Formula & Space group & Method & Result \\
\hline
Ni2Y7SbC6 & P4/mmm, #123 & ML-r2SCAN & maximum atomic magnetic moment μ_max 0.242 μB \\
HfScAgSe4 & Imma, #74 & ML-r2SCAN & ZPE 26.0 meV/atom \\